Approximate values from a learned model (not calculations)

crystal  symmetry  case  method  remark  result
K3Cu6Rh4Se6S9  F-43m  -  ML-r²SCAN  -  formation energy -0.54 eV per atom
AgNO<sub>3</sub>  #161  Ho substituting for Ag  ML-r2SCAN with HSE06 band edges  further charges may be stable; 4f levels left out  transition level above valence band (+1/0) 2.53 eV
LiInGeS₄  I-4  (102) face  ML-r²SCAN  -  surface energy 0.52 J/m²
LaRu₂ in contact with ZnSe (001)  -  -  ML-r2SCAN with HSE06 band edges  this method failed a lab check  electron barrier 0.48 eV
AlTlOs2S6  P21  -  ML-r²SCAN  -  static dielectric constant 17.7
Eu₇YHf₂Au₃  R-3m  -  ML-r²SCAN  -  formation energy -0.33 eV per atom
Ba₃Pd₂Ir₂  R-3m  -  ML-r2SCAN+rVV10  -  shear modulus 14.6 GPa
ScTi₆Co₁₆C  R3m  -  ML-r²SCAN  -  bulk modulus 182 GPa
LiPH₂O₂ homobilayer  -  -  ML-r2SCAN+rVV10  this method failed a lab check  work of separation 0.153 J/m²
Mg₂CsCa₄InO₈  P2  -  ML-r2SCAN+rVV10  -  estimated band gap 3.45 eV
La₂Sb in contact with Ga₂AsP (001)  -  -  ML-r2SCAN with HSE06 band edges  this method failed a lab check  electron barrier 0.72 eV
Mg₄Cd₁₀SnTe₁₆  I-42m  (101) face  ML-r2SCAN+rVV10  -  ionization energy 5.45 eV
amorphous B₀.₆₃Al₀.₂₇Ge₀.₁O₁.₅₅  -  -  ML-r2SCAN+rVV10  a learned potential made the glass  Young's modulus 47.9 GPa
Sr₄GeTe₄PbO₄  I-4  -  ML-r2SCAN, quasi-harmonic to first order  -  mean linear thermal expansion at 300 K by r2SCAN 15.8 10⁻⁶/K
amorphous Nb₀.₃₆Ti₀.₃₂Zr₀.₁₇Ba₀.₁₅O₂.₀₃  -  -  ML-r2SCAN+rVV10  a learned potential made the glass  Young's modulus 86 GPa
Fm-3m TbAs(100) on I-42m Cu2WS4(001)  -  -  ML-r2SCAN+rVV10 with HSE06 band edges  this method failed a lab check; 4f levels left out  electron barrier 0.33 eV
ScInTe₃  Cmc2₁  zirconium incorporated on the scandium sublattice (Zr_Sc), at the defect's most favorable μ limit  ML-r2SCAN+rVV10 with HSE06 band edges  further charges may be stable  formation energy with Fermi level in mid gap 0.54 eV
CsTlSc₃Te₆  C2  (001) face  ML-GGA-PBEsol  -  surface energy 0.15 J/m²
Mg₄ZrN₄  P2/c  -  ML-r²SCAN  -  hole mass 1.82 m_e
Pr4HgSe3  P4mm  -  ML-r2SCAN+rVV10  -  plasma frequency 2.69 eV
InGaP (In content 68.75%)–InAs heterointerface on AlAs₀.₈₁₂₅P₀.₁₈₇₅(001)  -  -  ML-HSE06+SOC  this method failed a lab check  hole barrier from the first layer into the second -0.73 eV
P4/nmm Bi2OS2(001) on P42/nmc ZrO2(100), fit 2  -  -  ML-r2SCAN+rVV10  this method failed a lab check  work of separation 0.74 J/m²
Ca₃Nb₁₁  Immm  (013) face  ML-r²SCAN  -  work function 3.18 eV
amorphous Ga42Al31Ta23Ti4 oxide  -  -  an ML model of a learned potential  -  density 4.84 g/cm³
Ti₃Nb/a-ZrO₂ stack, interfacial oxygen 7 nm⁻²  -  -  ML-r²SCAN  a learned potential made the glass  unrelaxed work of separation 3.56 J/m²
In₀.₀₆₂₅Al₀.₆₈₇₅Ga₀.₂₅N–AlGaN (Al content 18.75%) heterointerface on GaN(0001)  -  -  ML-HSE06+SOC  this method failed a lab check  electron barrier from the first layer into the second -0.39 eV
VRh₃Zn₁₂  R-3  -  ML-r2SCAN+rVV10  -  formation energy -0.26 eV per atom
CsGdZnSe3  Cmcm  neutral Zn vacancy, Zn-rich  ML-r²SCAN  -  formation energy 3.11 eV
TiZnCo₆B₃  Pc  -  ML-r2SCAN, quasi-harmonic to first order  -  mean linear thermal expansion at 300 K by r2SCAN 9.5 10⁻⁶/K
F-43m InAs(111)A on Pnma YF3(101)  -  -  ML-r2SCAN+rVV10 with HSE06 band edges  -  valence offset (film less substrate) 6.49 eV
Zr₁₇HIr₁₀N₈  Pm  -  ML-r²SCAN  -  estimated band gap 0.00 eV
amorphous Ga₅₆P₆Zr₃₈  -  -  ML-r²SCAN  a learned potential made the glass  density 6.53 g/cm³